Values estimated by a neural network (not calculations).

| compound | space group | case | method | remark | result |
|---|---|---|---|---|---|
| NiAsO3 | P1, No. 1 | evaluated at temperature T = 300 K | ML-r2SCAN+U | - | phonon thermal conductivity of the isotopically pure crystal 7.1 W m⁻¹ K⁻¹ |
| junction between Ge and Si0.5625Ge0.4375, strained to GaAs (110) | - | - | ML-HSE06 with spin–orbit coupling | this method failed a lab check | VBO (Ge − Si0.5625Ge0.4375) 0.36 eV |
| ErAu in contact with 3C-SiC(100) | - | - | ML-r2SCAN with HSE06 band edges | this method failed a lab check; 4f levels left out | ΦBn 0.43 eV |
| CuCoSnS4 | Imma, No. 74 | evaluated at temperature T = 300 K | ML-DFT-r2SCAN | - | phonon thermal conductivity of the isotopically pure crystal 8.5 W m⁻¹ K⁻¹ |